Estimates, from a fitted model

For each compound: ML-estimated bulk modulus [GPa]; ML-estimated heat of formation [eV/atom]; ML-estimated Debye temperature [kelvin]; ML-estimated volume per atom [Å³]
Ni2Mo3C0.08N0.92: 340 -0.24 524 12.1
Eu3B4: 72 -0.43 317 17.0
Ag6Pd3Pt2O13: 120 -0.42 240 13.0
TaAuSe2: 80 -0.65 171 21
Y3Au5 [Fdd2, orthorhombic]: 100 -0.83 199 21
B2WO6: 47 -2.36 400 11.6
BaRuSe3: 58 -1.06 198 24
Mn2C: 180 -0.11 530 9.6
AuNi3: 180 0.00 317 12.4
Ce1.88Zr0.12O3: 120 -3.76 365 16.0
Nb0.2V0.8C: 290 -0.59 903 9.6
S0.99Te0.01: 9 -0.01 183 26
LuNi2NbSn2 [R3m, rhombohedral]: 120 -0.58 352 18.9
NH5GdC5O9Se2: 27 -1.13 272 12.5
HgGa2O4: 160 -1.72 327 11.9
CsAg3(RhO3)2: 67 -0.72 198 15.9
Mg5CoO6: 160 -2.78 817 9.5
HfFeW: 200 -0.19 308 16.0
VNO3: 21 -1.36 304 13.6
Bi5S2ClO5: 45 -1.11 201 19.4
Pt0.98Tm0.02: 280 -0.04 236 15.3
TaI4F: 13 -1.00 110 35
GeBr3 [C2/m, monoclinic]: 9 -0.73 112 34
Zn(PS3)2: 17 -0.44 210 23